Machine-learning estimates, not calculations

Within ML-HSE06, a vacant Hf site beside Lu substituting for Hf in polar orthorhombic HfO2 is found to have a pair binding energy (Lu_Hf(-1) + v_Hf(-2) → Lu_Hf–v_Hf(-3)) of -0.08 eV.
A single Zr atom replacing B adjacent to an interstitial Be atom in cubic BN was studied in surrogate HSE06, where its equilibrium binding energy at the valence band's top equals -0.76 eV.
A nearest-neighbor pair of niobium replacing an aluminum atom and hafnium on the aluminum site in w-AlN was studied in surrogate HSE06, where its binding energy at E_F = mid-gap equals -0.47 eV.